# Estimates from a network trained on simulations for materials that may not exist (not calculations)

We ran ML-r2SCAN+rVV10 on CsLaIn4I8 in I-4 and found that its me* is 4 mₑ.

We ran ML-r2SCAN meta-GGA on EuPdAl in I4mm and found that its E_f is -0.7 eV/atom.

When CaSeO4 in Pmn21 is calculated with ML-r2SCAN meta-GGA, the predicted band-gap energy is 4.6 eV.

When an isolated Te impurity in Ta in Im-3m is calculated with ML-r2SCAN meta-GGA, the E_sol relative to the pure solute element is 0.2 eV.

We ran ML-r2SCAN with HSE06 band edges on a chlorine interstitial defect (Cl_i) in Ba3In2O6 in I4/mmm (in the growth that favours it most) (remark: further charges may be stable) and found that its midgap formation energy is 2.5 eV.

We ran ML-r2SCAN meta-GGA on Al with O in solid solution (500 K) and found that its ΔG_seg at grain boundaries is -0.3 eV.

When Ge11Sb16Se60Te13 glass is calculated with ML-r2SCAN+rVV10 (remark: a learned potential made the glass), the tensile modulus is 17 GPa.

We ran ML-r2SCAN meta-GGA on a film of MgIn on InAs(100) and found that its interface energy per unit area is 0.2 J/m².

We ran ML-r2SCAN meta-GGA on Ga3Ir2 in P4/m and found that its modulus of rigidity is 67 GPa.

We ran ML-r2SCAN+D3 on amorphous Au12S11Te77 (remark: a learned potential made the glass) and found that its predicted energy gap excluding band tails is 1.0 eV.

We ran ML-r2SCAN meta-GGA on ZrNb2Ge in Cmcm and found that its plasma energy ħω_p is 3.7 eV.

When SrTh2Se5 in P21/c (temperature: 300) is calculated with ML-r2SCAN+rVV10, the lattice contribution to the thermal conductivity at 300 K (directional average, single isotope per element, r2SCAN + BTE) is 1.2 W/(m·K).

When CsCl-type RbH is calculated with ML-r2SCAN meta-GGA, the modulus of rigidity is 11 GPa.

When Zr2NbSnSi2 in P-4m2 is calculated with ML-r2SCAN meta-GGA, the K0 is 135 GPa.

We ran ML-r2SCAN meta-GGA on the (011) face of Ca3Ga3TaSi2O14 in P1 and found that its ionization potential (IP) is 6.5 eV.

When hexagonal SrIn2P2(10-10) covered by NaCl-type LuN(100) is calculated with ML-r2SCAN+rVV10 (remark: this method failed a lab check), the W_sep is 0.6 J/m².